InSb3O6 [Pbca] by ML-r²SCAN+rVV10 => bulk modulus B0 51 GPa
BaAg₂SnGe [I4mm], (114) slab by ML-PBEsol => surface energy per unit area 0.8 J/m2
AgMgGe₂O₆ [C2/c], evaluated at temperature T = 300 K by ML-r²SCAN => lattice thermal conductivity κl in the absence of isotopic disorder 5 W/mK
C2H4N8O2Rb2 [P21/c] by ML-r²SCAN => clamped-ion permittivity ε∞ computed with the r2SCAN functional 2.6
K4NaAl2Tl3In6Se16 [P21/c] by ML-r²SCAN+rVV10 => electron effective mass m* 0.7 m₀
ScAlB₄ [Pbam], (041) slab by ML-r²SCAN => vacuum work function 4.2 eV
pyrochlore Bi₂Ir₂O₇ (111) covered by hexagonal TiSe (101̄0) by ML-r²SCAN+rVV10 (remark: this method failed a lab check) => work per unit area to separate the interface into two free surfaces 2.3 J/m2
GeV₄O₁₂ [P1̄], (001) slab by ML-r²SCAN+rVV10 => surface energy per unit area 0.4 J/m2
Ni₇PdSi₈ [P1̄] by ML-r²SCAN => estimated energy band gap 0.0 eV
cubic MgAg (100) contact to tetragonal Pb₂ZrTiO₆ (110) [perovskite (100)] by ML-r²SCAN+rVV10 with HSE06 band edges (remark: this method failed a lab check) => n-type barrier height 0.2 eV
BaCuScTe₂O [Cmcm] by ML-r²SCAN+rVV10 => electron effective mass m* 0.5 m₀
Na(110) on SrF2(110) (fluorite structure) by ML-r²SCAN+rVV10 with HSE06 band edges => n-type barrier height 1.8 eV
La₂PuAgS₄O₄ [P2] by ML-r²SCAN => formation energy from the elements -2.4 eV per atom
junction between HgₓCd₁₋ₓTe (x = 0.5) and CdₓMg₁₋ₓTe (x = 0.5), pseudomorphic on Zn₀.₅Cd₀.₅Te(001) by ML-HSE06+SOC (remark: this method failed a lab check) => conduction band offset Ec(Cd₀.₅Mg₀.₅Te) − Ec(Hg₀.₅Cd₀.₅Te) 1.1 eV
K₃Np₃PuS₈ [R3̄m] by ML-r²SCAN+rVV10 => formation energy from the elements -1.9 eV per atom
CoRh₂TiO₆ [R3] by ML-HSE06 => high-frequency relative permittivity 7.1
Ge₂(CN₂)N₂ [Aea2] by ML-HSE06 => static εr 7
crystalline HfMoC2 on amorphous Al2O3 by ML-r²SCAN (remark: a learned potential made the glass) => unrelaxed W_sep 1.4 J/m2
Nd₄Ta₉Ga₁₂B₄S₃O₄₈ [P6̄m2] by ML-r²SCAN+U (remark: without LO-TO splitting) => highest optical phonon frequency at Γ 1209 1/cm
Hf2Cu on Ge(111) by ML-r²SCAN with HSE06 band edges (remark: this method failed a lab check) => n-type barrier height 0.5 eV
melt-quenched amorphous Si₁₉.₇Zr₇.₉Al₆.₉O₆₅.₅ by ML-r²SCAN (remark: a learned potential made the glass) => DC dielectric constant 7.0
Ca5Al2Ge2N8 [Pbcn] by ML-HSE06 => estimated energy band gap 3.8 eV
AlSiSe₃ [P3̄1m], N at the Se position (N_Se), Δμ at the growth limit of lowest defect ΔHf by ML-r²SCAN+rVV10 with HSE06 band edges (remark: further charges may be stable) => defect formation energy with EF halfway between the VBM and CBM 2.5 eV
AgBiF₄ [P4/mmm] by ML-r²SCAN => estimated energy band gap 2.5 eV